Estimates for ideal, clean interfaces

formula  method  remark  result
tetragonal Cr5B3(001)/tetragonal BaTe3(001) stack  ML-predicted r²SCAN+rVV10  this method failed a lab check: work of separation  ideal work of separation (W_sep) 2.8 J/m^2
hexagonal MnBi(10-10)/tetragonal AlInAs2(112) [zincblende (110)] stack  ML-predicted r²SCAN+rVV10  this method failed a lab check: work of separation  ideal work of separation (W_sep) 1.1 J/m^2
hexagonal Cr2AlC(0001)/orthorhombic PdSi(101) stack  ML-predicted r²SCAN+rVV10  -  ideal work of separation (W_sep) 3.95 J/m^2
cubic LaMg(100)/hexagonal SrAs(10-10) stack  ML-predicted r²SCAN+rVV10  this method failed a lab check: work of separation  ideal work of separation (W_sep) 1.36 J/m^2
hexagonal MoC(10-10)/orthorhombic InVO4(011) stack  ML-predicted r²SCAN+rVV10  this method failed a lab check: work of separation  ideal work of separation (W_sep) 1.29 J/m^2
orthorhombic CoB(001)/6H SiC(0001)A stack  ML-predicted r²SCAN+rVV10  this method failed a lab check: work of separation  ideal work of separation (W_sep) 5.41 J/m^2
cubic Laves phase ScNi2(111)/tetragonal CdSiAs2(110) stack  ML-predicted r²SCAN+rVV10  this method failed a lab check: work of separation  ideal work of separation (W_sep) 2.46 J/m^2
cubic MgTe2(100)/orthorhombic Ag2BaSnS4(001) stack  ML-predicted r²SCAN+rVV10  -  ideal work of separation (W_sep) 0.75 J/m^2
tetragonal SrWO4(001)/NaCl-type HoN(100) stack  ML-predicted r²SCAN+rVV10  -  ideal work of separation (W_sep) 0.76 J/m^2
Pnma YCuS2(100) on Fd-3m Si(100)  ML-predicted r²SCAN+rVV10  -  ideal work of separation (W_sep) 1.22 J/m^2
hexagonal Re(10-10)/rhombohedral Al2O3(0001) stack  ML-predicted r²SCAN+rVV10  this method failed a lab check: work of separation  ideal work of separation (W_sep) 1.74 J/m^2
Ni2Si(210)–Sc(0001) interface  ML-predicted r²SCAN+rVV10  this method has passed no lab check, and failed one on pairs that react  separation work 3.74 J/m^2